# Estimates from a network trained on simulations for real and hypothetical materials (not first-principles results)

With ML-r²SCAN+rVV10 with HSE06 band edges, we obtain for orthorhombic Ag2BaSnSe4 (010) deposited on orthorhombic MoO3 (100) a valence offset (film less substrate) of 3.18 eV.
With ML-r²SCAN+rVV10 with HSE06 band edges, we obtain for P63/m Si3N4(11-20) on Pm-3m BaSnO3(110) a valence offset (film less substrate) of 1.26 eV.